compound & symmetry & system & functional & remark & result \\
\hline
orthorhombic Ag$_{2}$F$_{3}$Li & Pmmn & - & ML-r²SCAN & - & m$_{h}$ 2.68 mₑ \\
hexagonal Ca$_{3}$Mn$_{2}$O$_{12}$Te$_{2}$ & P$\bar{6}$2m & - & ML-r²SCAN & - & shear modulus G 57 GPa \\
monoclinic Hf$_{2}$MnO$_{6}$V & P2$_{1}$/c & - & ML-r²SCAN+U & - & electron effective mass 4.0 mₑ \\
ScNiAs & P-62m & Ni and As on each other's sites, charge: 0 & ML-r²SCAN & - & energy required to interchange two atoms on nearby lattice sites 2.78 eV \\
crystalline Hf3Ta on amorphous Al2O3 & - & - & ML-r²SCAN & a learned potential made the glass & rigid work of separation 4.10 J/m² \\
BaCu2GeSe4 & P3121 & La on Ba's site & ML-DD-RSH-CAM & further charges may be stable & ε(+1/0) − E$_{v}$ 2.09 eV \\
MgSe0.8125Te0.1875/Cd0.1875Mg0.8125Se on InP(001) & - & - & ML-HSE06 with spin–orbit coupling & this method failed a lab check & valence-band edge of MgSe$_{0.8125}$Te$_{0.1875}$ above that of Cd$_{0.1875}$Mg$_{0.8125}$Se 0.38 eV \\
Pd4As7MoO28 & P1 & - & ML-HSEsol & - & estimated E$_{g}$ 1.97 eV \\
tetragonal Ca$_{8}$GeSb(001) surface & P4mm & - & ML-r²SCAN & - & E$_{surf}$ 0.50 J/m² \\
Ag(111) [Fm$\bar{3}$m] on a Bi(0001) [R$\bar{3}$m] substrate & - & - & ML-r²SCAN+rVV10 & this method failed a lab check & ideal work of separation (W$_{sep}$) 0.98 J/m² \\
Au with F in solid solution (400 K) & - & - & ML-r²SCAN & - & grain boundary segregation free energy -0.50 eV \\
Bi$_{2}$O$_{2}$Se(103) [I4/mmm]/Ba$_{2}$ZnN$_{2}$(101) [I4/mmm] & - & - & ML-r²SCAN+rVV10 with HSE06 band edges & - & valence-band edge of Bi$_{2}$O$_{2}$Se above that of Ba$_{2}$ZnN$_{2}$ -0.66 eV \\